Estimates for ideal, clean interfaces

ML-r2SCAN+rVV10 predicts that Im-3m Ta(110) on top of I4/mmm In(001) has a work per unit area to separate the interface into two free surfaces of 2.69 J/m2.
ML-r2SCAN+rVV10 gives P-6m2 TaN(10-10) on top of Pm-3m LuMg(100) a work per unit area to separate the interface into two free surfaces of 3.12 J/m2.
ML-r2SCAN+rVV10 predicts that P6_3/mmc Lu(10-10) on top of Fm-3m YH2(110) has a work per unit area to separate the interface into two free surfaces of 2.55 J/m2.
ML-r2SCAN+rVV10 predicts that Fm-3m Cu(111) on P4/mmm CoPt(100) has a work per unit area to separate the interface into two free surfaces of 3.68 J/m2.
ML-r2SCAN+rVV10 gives P6_3/mmc Zr3Al3C5(0001) on top of P-6m2 ZrTe(10-11) a work per unit area to separate the interface into two free surfaces of 2.07 J/m2.
ML-r2SCAN+rVV10 gives Ibam Ba2ZnBi2(010) on top of P-42_1m AgYTe2(001) a work per unit area to separate the interface into two free surfaces of 0.67 J/m2.
ML-r2SCAN+rVV10 predicts that Pm-3m AuZn(100) on Pnma BaCO3(001) (remark: this method failed a lab check: work of separation) has a work per unit area to separate the interface into two free surfaces of 0.44 J/m2.
ML-r2SCAN+rVV10 predicts that I4/mcm Ta5Ge3(110) on top of Fddd SrN6(011) (remark: this method failed a lab check: work of separation) has a work per unit area to separate the interface into two free surfaces of 1.45 J/m2.